Rough figures, taken from calculations and perturbed at random.

The approximate PBE0 functional places the (2+/3+) triple donor level above the valence band for a defect pair of a missing Hf atom and a Si-on-Hf antisite in HfSiO4 (hafnium silicate) (#141) (remark: the host may rearrange around Si_Hf–v_Hf(+3); the host may rearrange around Si_Hf–v_Hf(+2)) at about 0.54 eV.
Note on a defect pair of O-site N and Si-site Al in α-quartz silica (#154): (2-/-) double acceptor level above the valence band with approximate PBE0 is about 5.58 eV.
Checked the approximate PBE0 (+/2+) double donor level above the valence band for a defect pair of interstitial H and B-site C in zinc-blende boron nitride and got about 2.06 eV.
The entry for a defect pair of interstitial H and a missing Si atom in 3C-silicon carbide (#216) (remark: v_Si–H_i can rearrange into a lower defect) records the approximate HSE06 (-/0) acceptor level above the valence band as about 1.56 eV.
